Estimates, from a fitted model

Table. ML-estimated E_g [electron volts].
HgNaAsSe$_3$ [Cc, No. 9], 1.87
SnNa$_8$Sb$_2$As$_2$O$_{14}$, 3.70
BrInS, 3.02
Cu$_{0.96}$Ag$_{1.04}$ZnSnSe$_4$, 1.00
RuO(SeO4), 1.39
Ba$_{1.724}$H$_{2.447}$Cl$_{0.8}$O$_{0.2}$ [P$\bar{3}$m1, No. 164], 3.06
Ag2GeSb2Rh2Se11, 0.81
Ca$_3$P$_3$O$_{10}$Cl, 7.25
Li2CuCl4, 2.50
Ba0.9Co0.1O2, 1.86
MnLa$_2$S$_4$, 2.13
NdSeF, 2.31
Sr$_{0.09}$Pb$_{0.91}$Se, 0.39
Ba$_3$Al$_{1.8}$Ga$_{0.2}$S$_6$, 3.67
CuAl$_{0.55}$In$_{0.45}$Te$_2$, 1.48
Rb$_{0.1}$Cs$_{0.9}$PbI$_3$, 1.85
Al$_{0.9}$Mn$_{0.1}$N, 5.06
Cr$_{1.77}$Sb$_{0.23}$Te$_{1.85}$S$_{1.15}$, 0.43
Zn$_{0.8}$Pb$_{0.2}$Se, 2.02
Zn$_{0.93}$Mn$_{0.07}$Se [F$\bar{4}$3m, No. 216], 2.74
GaCd$_2$CuSe$_4$, 1.37
FeSn$_3$Na$_2$S$_8$, 1.49
Cu1.95ZnGe0.37Si0.6208Sn0.0192Se4, 1.69
HoGeIO$_2$, 2.91
CeCaAs1.94Si0.06, 0.69
Yb$_2$Mo$_3$O$_{12}$, 3.71
CdZrS$_3$, 2.05
SnLiSe$_2$, 0.82
Cd$_{0.94}$Ca$_{0.06}$O, 2.70
Ge$_{0.25}$Si$_{0.75}$Se$_2$O$_6$ [P2$_1$/c, No. 14], 5.41
Ba1.8Sr0.2ZnMoO6, 2.80
Bi$_3$HoBa$_3$, 0.18